Estimated by a model fitted to DFT

- cubic Pr₂O₃ (100)/tetragonal TmOI (001) interface: surrogate r2SCAN+rVV10 work of separation 0.87 J/m²
- rhombohedral Pt₂Te₃ (0001)/cubic LaMg (100) interface: surrogate r2SCAN+rVV10 work of separation 1.85 J/m²
- orthorhombic TiSi (001)/orthorhombic Pd₃B (110) interface: surrogate r2SCAN+rVV10 work of separation 3.19 J/m²
- R-3m Cs2O(0001) on P63mc GaN(0001)B: surrogate r2SCAN+rVV10 work of separation 0.85 J/m²
- cubic MgCu₂ (100)/cubic CdO (100) interface: surrogate r2SCAN+rVV10 (remark: this method failed a lab check: work of separation) work of separation 1.79 J/m²
- Pnma Cr3C2(100) on Pm-3m ZrIr3(110): surrogate r2SCAN+rVV10 work of separation 5.53 J/m²
- cubic Co₂MnSi (111)/hexagonal YSF (0001) interface: surrogate r2SCAN+rVV10 (remark: this method failed a lab check: work of separation) work of separation 1.28 J/m²
- Pnma Cr3C2(001) on Fm-3m Au(100): surrogate r2SCAN+rVV10 work of separation 3.34 J/m²